At the ML-DFT (r2SCAN) level, trigonal GaIn2Ni2 (P-3m1) shows a formation enthalpy of -0.25 eV atom⁻¹.
At the ML-hybrid DFT (HSE06) level, monoclinic AlHgS2 (P2_1/m) shows a formation enthalpy of -0.78 eV atom⁻¹.